Estimates for ideal, clean interfaces

## AlGaN2(100) [wurtzite (11-20)]/t-ZrO2(100) junction
ML-r²SCAN+rVV10 results
work of separation: 1.97 J m⁻²

## LiTa3O8(110)/ZnP2(001) junction
ML-r²SCAN+rVV10 results
work of separation: 0.59 J m⁻²